Q: What does ML-r2SCAN meta-GGA give for amorphous zinc scandium oxynitride (Sc/(Zn+Sc) = 0.49, N/(N+O) = 0.07) (remark: a learned potential made the glass)?
A: The formation energy E_f is -2.51 eV per atom.